Estimates from a network trained on simulations for real and hypothetical materials

Task: estimate the ML-r²SCAN+U result for Ni<sub>2</sub>FeSbO<sub>6</sub> (R3, rhombohedral) (at T = 300 K).
Answer: isotopically pure lattice thermal conductivity 14 W/(m K)

Q: What does ML-r²SCAN give for Mg2CdSe3 (Cm)?
A: The mean lattice thermal conductivity with one isotope of each element at 300 K by the Boltzmann equation in r2SCAN is 6 W/(m K).

Task: estimate the ML-r²SCAN+rVV10 result for YScTe<sub>3</sub> (P2<sub>1</sub>/m, monoclinic) (at T = 300 K).
Answer: isotopically pure lattice thermal conductivity 2.7 W/(m K)

Task: estimate the ML-r²SCAN result for CaCoF4 (C2/c) (at 300 K).
Answer: isotopically pure lattice thermal conductivity 4 W/(m K)

Task: estimate the ML-r²SCAN result for CaPo (P6<sub>3</sub>/mmc, hexagonal).
Answer: mean lattice thermal conductivity with one isotope of each element at 300 K by the Boltzmann equation in r2SCAN 4 W/(m K)

Task: estimate the ML-r²SCAN+rVV10 result for CaYAgS<sub>3</sub> (R3m, rhombohedral) (at T = 300 K).
Answer: isotopically pure lattice thermal conductivity 1.4 W/(m K)

Task: estimate the ML-r²SCAN result for MgSnP<sub>2</sub> (P2<sub>1</sub>/m, monoclinic).
Answer: mean lattice thermal conductivity with one isotope of each element at 300 K by the Boltzmann equation in r2SCAN 10 W/(m K)

Q: What does ML-r²SCAN+rVV10 give for NbI<sub>3</sub>Br (P2<sub>1</sub>2<sub>1</sub>2<sub>1</sub>, orthorhombic)?
A: The mean lattice thermal conductivity with one isotope of each element at 300 K by the Boltzmann equation in r2SCAN is 0.8 W/(m K).

Q: What does ML-r²SCAN+rVV10 give for K<sub>5</sub>LaBi<sub>4</sub>Te<sub>10</sub> (I4<sub>1</sub>/a, tetragonal) (at T = 300 K)?
A: The isotopically pure lattice thermal conductivity is 0.8 W/(m K).

Task: estimate the ML-r²SCAN result for Hf<sub>2</sub>ZrN<sub>4</sub> (Cmcm, orthorhombic) (at T = 300 K).
Answer: isotopically pure lattice thermal conductivity 12 W/(m K)

Task: estimate the ML-r²SCAN result for Ra<sub>5</sub>In<sub>2</sub>O<sub>10</sub> (Cc, monoclinic) (at T = 300 K).
Answer: isotopically pure lattice thermal conductivity 0.7 W/(m K)

Q: What does ML-r²SCAN give for SiSn<sub>2</sub>C<sub>3</sub> (P-3m1, trigonal)?
A: The mean lattice thermal conductivity with one isotope of each element at 300 K by the Boltzmann equation in r2SCAN is 36 W/(m K).

Q: What does ML-r²SCAN give for LaScGe<sub>2</sub>O<sub>7</sub> (P2<sub>1</sub>/c, monoclinic) (temperature: 300)?
A: The mean lattice thermal conductivity with one isotope of each element at 300 K by the Boltzmann equation in r2SCAN is 4 W/(m K).

Q: What does ML-r²SCAN give for RbMg2(BO3)Cl2 (R32) (at 300 K)?
A: The isotopically pure lattice thermal conductivity is 1.9 W/(m K).

Task: estimate the ML-r²SCAN result for Sr<sub>6</sub>Mg<sub>2</sub>BeSi<sub>4</sub>Ge<sub>2</sub>O<sub>21</sub> (P2, monoclinic) (at T = 300 K).
Answer: isotopically pure lattice thermal conductivity 2.2 W/(m K)

Task: estimate the ML-r²SCAN+rVV10 result for Sn<sub>5</sub>Se<sub>6</sub>S<sub>4</sub> (Pca2<sub>1</sub>, orthorhombic) (at T = 300 K).
Answer: isotopically pure lattice thermal conductivity 3.1 W/(m K)

Q: What does ML-r²SCAN+rVV10 give for MgZrSe3 (R-3) (temperature: 300)?
A: The mean lattice thermal conductivity with one isotope of each element at 300 K by the Boltzmann equation in r2SCAN is 3.0 W/(m K).

Q: What does ML-r²SCAN give for Ba<sub>2</sub>Cu<sub>3</sub>O<sub>5</sub> (Cmmm, orthorhombic) (at T = 300 K)?
A: The isotopically pure lattice thermal conductivity is 5 W/(m K).

Q: What does ML-r²SCAN give for NdBiMo<sub>4</sub>O<sub>15</sub> (P4/mmm, tetragonal) (at T = 300 K)?
A: The isotopically pure lattice thermal conductivity is 1.1 W/(m K).

Q: What does ML-r²SCAN+rVV10 give for CsSm<sub>5</sub>Te<sub>8</sub> (Imm2, orthorhombic) (at T = 300 K)?
A: The isotopically pure lattice thermal conductivity is 0.8 W/(m K).

Task: estimate the ML-r²SCAN result for Gd<sub>2</sub>ZnTiO<sub>6</sub> (Imm2, orthorhombic) (at T = 300 K).
Answer: isotopically pure lattice thermal conductivity 4 W/(m K)

Task: estimate the ML-r²SCAN+rVV10 result for Pb<sub>8</sub>S<sub>11</sub> (C2, monoclinic) (temperature: 300).
Answer: mean lattice thermal conductivity with one isotope of each element at 300 K by the Boltzmann equation in r2SCAN 0.5 W/(m K)

Q: What does ML-r²SCAN+rVV10 give for Ce4I3N4Cl (R3) (at 300 K)?
A: The isotopically pure lattice thermal conductivity is 4 W/(m K).

Task: estimate the ML-r²SCAN result for Zn2AuInSe4 (I-4).
Answer: mean lattice thermal conductivity with one isotope of each element at 300 K by the Boltzmann equation in r2SCAN 0.8 W/(m K)